# Approximate values from a learned model for materials that may not exist (not calculations)

| crystal | symmetry | method | long-wavelength Δn |
|---|---|---|---|
| AgTiF4 | C2/c | ML-r2SCAN+U shifted to the HSE06 gap | 0.060 |
| francium potassium iodide (FrKI$_2$) | P4/mmm | ML-r2SCAN shifted to the HSE06 gap + SOC | 0.0040 |
| K4BaV6O18 | R3c | ML-r2SCAN shifted to the HSE06 gap | 0.034 |
| Cs8CrCl2O5F2 | P21212 | ML-r2SCAN+rVV10 shifted to the HSE06 gap | 0.0081 |
| C$_{18}$H$_{28}$CuF$_2$N$_4$O$_6$ | P$\bar{1}$ | ML-r2SCAN+rVV10 shifted to the HSE06 gap | 0.167 |
| AgCoTeO$_6$ | Cc | ML-r2SCAN+U shifted to the HSE06 gap | 0.45 |
| Fe2(OH)3Br | C2/m | ML-r2SCAN+U shifted to the HSE06 gap | 0.028 |
| C11H14AuCl4NOSe | P-1 | ML-r2SCAN+rVV10 shifted to the HSE06 gap | 0.35 |